A fitted model's guesses for possibly hypothetical materials (not simulated directly)

compound; symmetry; system; theory; remark; result
Dy2Hf2O7; P3c1; at T = 300 K; ML-r2SCAN meta-GGA; -; phonon thermal conductivity of the isotopically pure crystal 1.9 W/(m·K)
amorphous SiO2/HfO2 with an oxide layer of 50% Dy and 50% V; -; -; ML-r2SCAN meta-GGA; "a learned potential made the glass; this method failed a lab check; the HfO2 is largely crystalline"; Vt shift -0.22 V
Ba0.5Pb0.5ZrO3/SrSnO3 on LaInO3(001); -; -; an ML model of a dielectric-dependent hybrid + spin-orbit coupling; this method failed a lab check; valence band step from the second layer to the first layer 1.1 eV
TiN/Si(111) interface; -; -; ML-r²SCAN with HSE06 band edges; this method failed a lab check; electron injection barrier 0.5 eV
Rb2NaTlFe2O8; Cc; -; ML-r2SCAN meta-GGA; -; shear modulus of elasticity 18 GPa
(10-2) AuAlTe surface; P21/m; -; ML-r2SCAN meta-GGA; -; E_vac − EF 4.7 eV
RbK2Y3Pt12; P-3m1; -; ML-r2SCAN meta-GGA; -; shear modulus of elasticity 41 GPa
Cd0.125Mg0.875S/Al0.3125Ga0.6875As0.75Sb0.25 on Ge(110); -; -; ML-HSE06 + spin-orbit coupling; this method failed a lab check; valence band step from the second layer to the first layer -2.5 eV
Pna21 MgSiN2(100) on I-42d CuInSe2(110); -; -; ML-r²SCAN+rVV10 with HSE06 band edges; -; valence band step from the substrate to the film -1.5 eV
H in the Au matrix (T = 750 K); -; -; ML-r2SCAN meta-GGA; -; ΔG_seg at grain boundaries -0.1 eV
TlFe2Pd8; C2/m; -; ML-HSE06 hybrid DFT; -; predicted energy gap 0.0 eV
Sr4BiNTe; I4mm; (112) surface, from the bulk band edges; ML-r2SCAN meta-GGA; -; IP 2.6 eV
(112) Zr5GeB2 surface; I4/mcm; -; ML-r2SCAN meta-GGA; -; surface energy σ 2.0 J/m^2
Mo2B/H-terminated diamond(111) interface; -; -; ML-r²SCAN with HSE06 band edges; this method failed a lab check; electron injection barrier 4.6 eV
In8Cr8O27; P-4m2; neutral O vacancy defect (VO), in the oxygen-rich limit; ML-r2SCAN meta-GGA; -; formation energy 1.9 eV
CuInSb2S6; Cc; -; ML-r²SCAN+rVV10; -; hole effective mass 1.6 m_0
Ti2Pd8Al; C2/m; -; ML-r2SCAN meta-GGA; -; predicted energy gap 0.0 eV
Ca2SZrO6; P21/c; at T = 300 K; ML-r²SCAN+U; -; phonon thermal conductivity of the isotopically pure crystal 4 W/(m·K)
amorphous Si68Sr20Y12 oxide; -; -; ML-r²SCAN+rVV10; a learned potential made the glass; Young's modulus E 68 GPa
AlSb/In0.5Al0.5As0.75Sb0.25 on ZnTe(001); -; -; ML-HSE06 + spin-orbit coupling; this method failed a lab check; conduction band step from the first layer to the second layer -0.7 eV
Pt2Ga3/BP(001) interface; -; -; ML-r²SCAN with HSE06 band edges; this method failed a lab check; electron injection barrier 1.3 eV
HgAl2GeAs4; I-42m; -; ML-r²SCAN+rVV10; -; directionally averaged lattice thermal conductivity κl at 300 K for a monoisotopic composition (Peierls–Boltzmann equation, r2SCAN) 6 W/(m·K)
glassy Ta0.62Sr0.38Ox; -; -; ML-r2SCAN meta-GGA; a learned potential made the glass; total dielectric constant (electronic + ionic) 15
Ti(CN2)2; Pnnm; -; ML-DD-r²SCANH with spin-orbit coupling; -; predicted energy gap 2.5 eV
Y3Zn2Pd2Ru2Pt2; Pmmm; -; ML-r2SCAN meta-GGA; -; plasma frequency ωp 3.6 eV
(01-13) CaSn2 surface; P-3m1; -; ML-r²SCAN+rVV10; -; surface energy σ 0.7 J/m^2
Cd3InSbO7; I4mm; -; ML-HSE06 hybrid DFT; -; predicted energy gap 1.5 eV
glassy GaYOx (Ga:Y = 64:36); -; -; ML-r²SCAN+rVV10; a learned potential made the glass; mass per unit volume 5.2 g cm⁻³
Sr2Gd3YPd2O10; P4/mbm; -; ML-HSE06 hybrid DFT; -; ion-clamped dielectric constant 4.6
glassy hafnium aluminum silicon oxynitride (Hf0.48Al0.37Si0.15O0.726N0.726); -; -; ML-r²SCAN+rVV10; a learned potential made the glass; mass per unit volume 6.9 g cm⁻³
junction between Ga0.8125Al0.1875As and In0.25Al0.75P0.4375Sb0.5625 on a (001) GaP substrate; -; -; ML-HSE06 + spin-orbit coupling; this method failed a lab check; conduction band step from the first layer to the second layer -0.6 eV
Sb; Cmce; dilute B on a lattice site (BSb); ML-r²SCAN+rVV10; -; impurity solution energy relative to its pure element 2.0 eV